Estimates from a network trained on simulations for known or invented materials (not calculations):

PuMgNa2S4 in P2/m, monoclinic by ML-r2SCAN with spin–orbit coupling => r2SCAN band gap with spin-orbit coupling 0.75 eV